Rough figures, taken from calculations and perturbed at random

Crystal; Space group; System; Theory; Remark; Result
monoclinic HfO2; P21/c; C_O-V_O pair; approximate HSE06; -; ε(0/-1) referenced to the valence band edge 4.56 eV
wurtzite GaN; -; B on Ga's site next to C on Ga's site; approximate HSE06; -; binding energy (Fermi level at the valence band's top) 1.16 eV
theta-Al2O3; -; Hf_Al substitutional defect directly beside one Hf atom in place of a host Al atom; approximate HSE06; the host may rearrange around Hf_Al–Hf_Al(-1); ε(0/-1) − E_V 6 eV